Machine-learning estimates, not calculations

Within surrogate r2SCAN+rVV10, orthorhombic ScGe (001) grown on tetragonal LaCuOSe (101) (remark: this method failed a lab check: work of separation) is found to have a work of separation of 1.75 J/m².